Estimates, from a fitted model

# ML-estimated band gap E_g [eV]; ML-estimated isotropic shear modulus [GPa]; ML-estimated volume per atom [Å³/atom]
La0.96Ce0.04P3O9: 7.92, 30, 13.75
In2SiSe3: 1.51, 11, 27.5
Mg4InAgSe6: 2.28, 17, 25.5
Fe0.9Rh0.1Si (P213, cubic): 0.14, 110, 11.52
SnTeFe: 0.34, 35, 21.6
Ta2Tl4S0.06Se10.94: 1.19, 9, 28.2
Cs2Cr5S16: 1.16, 18, 22.2
PAg(NbN4)2: 2.11, 47, 12.99